Estimates, from a fitted model

# ML-estimated highest zone-centre phonon frequency [cm⁻¹]; ML-estimated Debye temperature [K]; ML-estimated T_m [K]; ML-estimated linear thermal expansion coefficient [10⁻⁶/K]; ML-estimated formation enthalpy [eV/atom]
sodium gallium sulfide NaGaS2, 386, 270, 1167, 16.4, -1.2
CoC2N2, 2337, 330, 707, 8.6, 0.31
Sr2TlCu0.4Cd0.6O5.24, 631, 320, 1534, 12.5, -1.9
manganese chromium oxide Mn0.29Cr2.71O4, 687, 630, 2272, 6.3, -2.3
barium technetium sulfide Ba2TcS4, 418, 240, 1507, 14.9, -1.6
Sm3P4BO16, 1261, 480, 1571, 10.4, -3.2
LiSCN, 2142, 250, 554, 25.7, -0.39
potassium gold antimonide KAuSb2, 191, 150, 828, 27.3, -0.31